compound, space group, method, remark, highest optical phonon frequency at Γ [cm^-1]
V3TlO9, No. 15, ML-r2SCANh, without LO-TO splitting, 1039